Machine-learning estimates, not calculations

Im-3m W(110) on I4/mmm Ba4As2O(001) | ML-predicted r²SCAN+rVV10 (remark: this method failed a lab check: work of separation) | work of separation (WoS) 1.48 J/m2
Sr₂NBr (10-11) [R-3m] with a PtS (110) [P4₂/mmc] overlayer | ML-predicted r²SCAN+rVV10 | work of separation (WoS) 1.29 J/m2
LiH (100) [Fm-3m] with a Ba₂Nb₅O₉ (001) [P4/mmm] overlayer | ML-predicted r²SCAN+rVV10 (remark: this method failed a lab check: work of separation) | work of separation (WoS) 1.39 J/m2
Ag (100) [Fm-3m] with a NdSb (100) [Fm-3m] overlayer | ML-predicted r²SCAN+rVV10 | work of separation (WoS) 1.32 J/m2
Pt (111) [Fm-3m] with a Ti₂AlC (0001) [P6₃/mmc] overlayer | ML-predicted r²SCAN+rVV10 | work of separation (WoS) 6.19 J/m2
FeSi (110) [P2₁3] with a TiRu (110) [Pm-3m] overlayer | ML-predicted r²SCAN+rVV10 (remark: this method failed a lab check: work of separation) | work of separation (WoS) 4.92 J/m2
TiPtGe (100) [F-43m] with a Cu₂CdSiTe₄ (001) [I-42m] overlayer | ML-predicted r²SCAN+rVV10 | work of separation (WoS) 1.55 J/m2
Pb(111) on MgF2(101) (rutile structure) | ML-predicted r²SCAN+rVV10 (remark: this method failed a lab check: a work of adhesion's change between two substrates) | interfacial cleavage energy 0.32 J/m2
P4/mmm MnIr(101) on Cmce Bi2TeO6(110) | ML-predicted r²SCAN+rVV10 (remark: this method failed a lab check: work of separation) | work of separation (WoS) 2.95 J/m2
Fm-3m Cu(100) on P63/mmc Tl(10-11) | ML-predicted r²SCAN+rVV10 | work of separation (WoS) 1.81 J/m2
Re (0001)/HfO₂ (−111) (baddeleyite structure) interface | ML-predicted r²SCAN+rVV10 (remark: this method failed a lab check: a work of adhesion's change between two substrates) | interfacial cleavage energy 1.55 J/m2
NaMgAs (001) [P4/nmm] with a DyH₂ (111) [Fm-3m] overlayer | ML-predicted r²SCAN+rVV10 (remark: this method failed a lab check: work of separation) | work of separation (WoS) 0.46 J/m2
P21/c MoO2(100) on Fm-3m Ni(111) | ML-predicted r²SCAN+rVV10 | work of separation (WoS) 2 J/m2
Pd (100) [Fm-3m] with an Os (10-10) [P6₃/mmc] overlayer | ML-predicted r²SCAN+rVV10 | work of separation (WoS) 5.15 J/m2
P4mm PbTiO3(210) on R-3m Cs2O(10-14) | ML-predicted r²SCAN+rVV10 | work of separation (WoS) 1.69 J/m2
MgPd (100) [Pm-3m] with an Al (111) [Fm-3m] overlayer | ML-predicted r²SCAN+rVV10 | work of separation (WoS) 3.36 J/m2
Na₂S (111) [Fm-3m] with a Pt₂Ge₃ (100) [Pnma] overlayer | ML-predicted r²SCAN+rVV10 (remark: this method failed a lab check: work of separation) | work of separation (WoS) 0.66 J/m2
LaCuOSe (100) [P4/nmm] with a CdZnTe₂ (100) [P-4m2] [zincblende (110)] overlayer | ML-predicted r²SCAN+rVV10 | work of separation (WoS) 0.52 J/m2
Ti₂GaC (10-10) [P6₃/mmc] with a TaB (001) [Cmcm] overlayer | ML-predicted r²SCAN+rVV10 | work of separation (WoS) 3.08 J/m2
YAg (100) [Pm-3m] with a Ta₂AlC (0001) [P6₃/mmc] overlayer | ML-predicted r²SCAN+rVV10 | work of separation (WoS) 3.63 J/m2
Ti₂C (111) [Fd-3m] with a TaN (100) [Fm-3m] overlayer | ML-predicted r²SCAN+rVV10 | work of separation (WoS) 4.37 J/m2
K₂PtCl₆ (110) [Fm-3m] with a RuAl (110) [Pm-3m] overlayer | ML-predicted r²SCAN+rVV10 (remark: this method failed a lab check: work of separation) | work of separation (WoS) 0.83 J/m2
NaNO₃ (10-11) [R-3c] with a TaN (10-11) [P-62m] overlayer | ML-predicted r²SCAN+rVV10 (remark: this method failed a lab check: work of separation) | work of separation (WoS) 1.09 J/m2
Pm-3m PrCd(110) on P-62m TaN(11-20) | ML-predicted r²SCAN+rVV10 | work of separation (WoS) 2.46 J/m2